Surrogate-model predictions

| Formula | Space group | System | Method | Remark | Result |
|---|---|---|---|---|---|
| α-quartz SiO2 | - | nearest-neighbor pair of a Be atom occupying a Si site and substitutional Be on the Si sublattice | estimated HSE06 | shallow levels aren't counted | ε(0/-1) referenced to the valence band edge 2.41 eV |
| monoclinic HfO2 | P21/c | nearest-neighbor pair of an extra, interstitial H atom and an extra, interstitial Co atom | surrogate HSE06 | - | binding energy (positive if they attract) (between neutral defects) 2.18 eV |
| 4H-carborundum | - | copper interstitial neighboring silicon-site vanadium | surrogate hybrid DFT (HSE06) | shallow levels aren't counted | transition level ε(-/2-) measured from the VBM 3.13 eV |